{"compound": "ZrSr6Si4", "space_group": "R-3m", "system": "neutral missing Sr atom (V_Sr), Sr-rich regime", "method": "ML-r²SCAN", "E_form [eV]": 2.1}